Within ML-DFT-r2SCAN, a (111)-oriented surface of monoclinic NbBaN<sub>3</sub> (C2/m) is found to have an ionization potential of 3.66 eV. a-Y<sub>0.43</sub>La<sub>0.39</sub>Ca<sub>0.18</sub>O<sub>0.564</sub>N<sub>0.564</sub> was studied in ML-r2SCAN with HSE06's shift (remark: a learned potential made the glass; this method failed a lab check), where its predicted optical band gap (Tauc) equals 2.68 eV. the junction between PbTiO<sub>3</sub> and PbSn<sub>0.25</sub>Ti<sub>0.75</sub>O<sub>3</sub> grown on SrGeO<sub>3</sub>(001) was studied in an ML model of a dielectric-dependent hybrid+SOC (remark: this method failed a lab check), where its barrier height for holes going from PbTiO<sub>3</sub> to PbSn<sub>0.25</sub>Ti<sub>0.75</sub>O<sub>3</sub> equals 0.12 eV. triclinic SnZn<sub>3</sub>Mg<sub>3</sub>La<sub>3</sub>Sb<sub>2</sub> (P-1) was studied in ML-DFT-r2SCAN, where its shear modulus of elasticity equals 33.1 GPa. Within ML-DFT-r2SCAN, rhombohedral ZnCaTeS (R3m) is found to have an E<sub>form</sub> of -1.34 eV per atom. tetragonal Nb<sub>2</sub>Si<sub>2</sub>Ni<sub>5</sub>O<sub>14</sub> (I-4m2) was studied in ML-r2SCAN+U and HSE06, where its total (electronic + ionic) dielectric constant equals 11.7. Within ML-DFT-r2SCAN, Cs4PtPdSbP3 (Imm2) is found to have a shear modulus of elasticity of 8.5 GPa. P2Te2Se (R-3m) was studied in ML-r2SCAN+rVV10, where its direction-averaged coefficient of linear thermal expansion (CLTE) at room temperature equals 20.5 10⁻⁶/K. A neutral N vacancy in SrCoN3 (C2/m) (N-rich) was studied in ML-DFT-r2SCAN, where its E<sub>f</sub> equals 0.79 eV. Within ML-DFT-r2SCAN, tetragonal Ni(dca)2 (NiC<sub>4</sub>N<sub>6</sub>) (P4<sub>2</sub>/mnm) is found to have an ε<sub>elec</sub> from r2SCAN of 2.93. Within ML-r2SCAN+rVV10, the Ta-ended tungsten carbide-type TaN(10−11)/RuAl(110) interface (remark: this method failed a lab check) is found to have an interface separation energy of 4.44 J/m2. Within ML-r2SCAN+rVV10 with HSE06 band edges, a P2<sub>1</sub>/m HfSe<sub>3</sub>(001)/I-4 Cu<sub>2</sub>ZnSnS<sub>4</sub>(001) stack, fit 3 is found to have a barrier height for holes going from HfSe<sub>3</sub> to Cu<sub>2</sub>ZnSnS<sub>4</sub> of -0.09 eV. Within ML-DD-RSH-CAM with spin-orbit coupling, SrMgSn2As3P (C2) is found to have a predicted E<sub>g</sub> of 1.22 eV. A neutral Ti vacancy (V<sub>Ti</sub>) in tetragonal Al<sub>5</sub>Ti<sub>2</sub>Mg (I4/mmm) (Ti-rich regime) was studied in ML-DFT-r2SCAN, where its E<sub>f</sub> equals 1.97 eV. K3GaBi2PtAu4 (P4/n) was studied in ML-DFT-r2SCAN, where its electron-phonon resistivity at 300 K equals 56 micro-ohm cm. Within ML-DFT-r2SCAN, orthorhombic ZnCaO<sub>2</sub> (Pnma) is found to have a total (electronic + ionic) dielectric constant of 16.8. Within ML-DFT-r2SCAN, tetragonal Sn<sub>3</sub>Pd<sub>12</sub>Ta (P4/mmm) is found to have a predicted E<sub>g</sub> of 0.00 eV. The (001) surface of CaZnSiO4 (Pnma) was studied in ML-DFT-r2SCAN, where its ionization potential equals 6.03 eV. Within ML-DFT-r2SCAN, cubic Pt<sub>3</sub>ZnO<sub>4</sub> (P-43n) is found to have a shear modulus of elasticity of 43.1 GPa. trigonal AlBaSiH (P3m1) (T/K = 300) was studied in ML-DFT-r2SCAN, where its lattice contribution to thermal conductivity in the isotopically pure limit equals 10.5 W/(m K). orthorhombic Ir<sub>2</sub>Ca<sub>2</sub>Ge (Immm) was studied in ML-DFT-r2SCAN, where its direction-averaged coefficient of linear thermal expansion (CLTE) at room temperature equals 11.0 10⁻⁶/K. Within ML-r2SCAN+rVV10 with HSE06 band edges, a Fm-3m NaBr(110)/R-3m CuRhO<sub>2</sub>(10-14) stack is found to have a barrier height for holes going from NaBr to CuRhO<sub>2</sub> of -1.85 eV. the Cd(10-10)/1L Sb<sub>2</sub>Te<sub>3</sub> junction was studied in ML-r2SCAN+rVV10, where its unrelaxed work of separation W<sub>sep</sub> equals 0.45 J/m2. rhombohedral Ra<sub>3</sub>Sb<sub>2</sub>O<sub>8</sub> (R-3m) was studied in ML-r2SCAN+U+rVV10, with HSE06's ε∞, where its total (electronic + ionic) dielectric constant equals 16.4. the a-SiO<sub>2</sub>/a-HfO<sub>2</sub> heterostructure with a ternary oxide interlayer of 75 cation% Sc and 25 cation% Ba was studied in ML-DFT-r2SCAN (remark: a learned potential made the glass; this method failed a lab check; the HfO2 is largely crystalline), where its threshold voltage shift equals -0.560 V. Within ML-DFT-r2SCAN, monoclinic Sn<sub>2</sub>Mg<sub>2</sub>AsP<sub>3</sub> (C2) is found to have a total (electronic + ionic) dielectric constant of 11.0. trigonal PtCaTeO<sub>6</sub> (P312) was studied in ML-DFT-r2SCAN, where its κ<sub>L</sub> (avg., isotopically pure, 300 K, r2SCAN-BTE) equals 14.7 W/(m K). hexagonal AlNiSc (P-62m) was studied in ML-DFT-r2SCAN, where its plasma energy equals 4.15 eV. Within ML-DFT-r2SCAN, amorphous Mg88B12 (remark: a learned potential made the glass) is found to have a gravimetric density of 2.23 g/cm³. Within ML-r2SCAN and HSE06, Tm2Fe2SeSO3 (P1) is found to have a total (electronic + ionic) dielectric constant of 16.4. Within ML-r2SCAN+rVV10, the WSi-ended W<sub>5</sub>Si<sub>3</sub>(110)/Sn(100) interface (remark: this method failed a lab check) is found to have an interface separation energy of 2.61 J/m2. Co on Mg's site in RbMg4Bi3 (P4/mmm) was studied in ML-DFT-HSE06 (remark: further charges may be stable), where its transition level ε(+/0) measured from the VBM equals 0.01 eV.